Surrogate-model predictions

Q: What does estimated r2SCAN+rVV10 give for P4/mmm MnIr(112) on Pm-3n V3Si(110)?
A: The ideal work of separation is 5.49 J m⁻².

Q: What does estimated r2SCAN+rVV10 give for the Al-terminated AlB2(0001)/Ni(001) interface (remark: this method has passed no lab check, and failed one on pairs that react)?
A: The ideal work of separation is 5.22 J m⁻².

Q: What does estimated r2SCAN+rVV10 give for a film of cubic AuZn(100) on orthorhombic Cu2GeTe3(010)?
A: The ideal work of separation is 1.18 J m⁻².

Task: estimate the estimated r2SCAN+rVV10 result for a film of tetragonal CoSn2(101) on cubic Ir3Ge7(110).
Answer: ideal work of separation 1.89 J m⁻²